# Properties predicted by machine learning for known or invented materials

When ScCr₂Al₄ (#139) is calculated with ML-DFT (r2SCAN), the resistivity times mean free path along worst axis is 51 ×10⁻¹⁶ Ω m².